# Approximate values from a learned model for possibly hypothetical materials (not calculations)

- Ba2In3Zn4Sn (space group P-4m2, #115): ML-r²SCAN transverse sound velocity 1.86 km s⁻¹
- C5H12CuB2O4 (space group Pn-3m): ML-r2SCAN+rVV10 transverse sound velocity 2.40 km s⁻¹
- Co6Sn2B (space group Fm-3m, #225): ML-r²SCAN transverse sound velocity 2.63 km s⁻¹
- YTaIrPt (space group I-4m2): ML-r²SCAN transverse sound velocity 2.00 km s⁻¹
- Ba2ZnLaS5 (space group Cmc21, #36): ML-r2SCAN+rVV10 transverse sound velocity 2.15 km s⁻¹
- Sc2CoNiNb (space group Imm2): ML-r²SCAN transverse sound velocity 2.63 km s⁻¹
- Y3BaIr8 (space group P3m1): ML-r²SCAN transverse sound velocity 2.22 km s⁻¹
- BaRu3F5 (space group Cmcm, #63): ML-r²SCAN transverse sound velocity 2.20 km s⁻¹
- Cr7Zn2 (space group P-62m): ML-r²SCAN transverse sound velocity 3.59 km s⁻¹
- SrCa7Ga14IrO32 (space group P-1, #2): ML-r²SCAN transverse sound velocity 3.16 km s⁻¹
- Ti4Co5Ni4I5 (space group P2/m, #10): ML-r²SCAN transverse sound velocity 1.87 km s⁻¹
- Y2Ag3PdAl4 (space group P-4m2): ML-r²SCAN transverse sound velocity 2.32 km s⁻¹
- Y6TlBiTeAs5 (space group C2/m, #12): ML-r2SCAN+rVV10 transverse sound velocity 2.48 km s⁻¹
- La2AuGa3 (space group Pmm2, #25): ML-r²SCAN transverse sound velocity 2.13 km s⁻¹
- VC5 (space group Cmmm, #65): ML-r²SCAN transverse sound velocity 6.41 km s⁻¹
- Sc2HfCr3 (space group P4/mmm, #123): ML-r²SCAN transverse sound velocity 2.65 km s⁻¹
- Ba7Sr2Ti3Pd2 (space group C2/m, #12): ML-r²SCAN transverse sound velocity 1.27 km s⁻¹
- Ta2MoIr (space group P4/mmm): ML-r²SCAN transverse sound velocity 2.54 km s⁻¹
- BaCa2V2O8 (space group P-3): ML-r²SCAN transverse sound velocity 2.71 km s⁻¹
- SrCo2Ir5Rh2Se (space group P213, #198): ML-r²SCAN transverse sound velocity 2.26 km s⁻¹
- Ti4AuZn5 (space group P4/mmm, #123): ML-r²SCAN transverse sound velocity 2.79 km s⁻¹
- Zr2Sc4Ag4Se3S9 (space group P-31m): ML-r²SCAN transverse sound velocity 2.08 km s⁻¹
- Ra3SnZr2O9 (space group P-3m1, #164): ML-r²SCAN transverse sound velocity 3.46 km s⁻¹
- ScV(PSi4)2 (space group C2/m): ML-r2SCAN+U transverse sound velocity 5.07 km s⁻¹